Machine-learning estimates, not calculations

* ZrSi (111)–Cu3Au (111) interface: estimated r2SCAN+rVV10 (remark: this method has passed no lab check, and failed one on pairs that react) work of interfacial separation per unit area 2.7 J m-2
* P6/mmm LaCu2(10-10) on Fm-3m Au(111): estimated r2SCAN+rVV10 interface separation energy 2.7 J m-2
* Pt (110) covered by Ni3Se2 (10-11): estimated r2SCAN+rVV10 interface separation energy 2.4 J m-2
* ZrSi (010) covered by HoTl (111): estimated r2SCAN+rVV10 interface separation energy 2.1 J m-2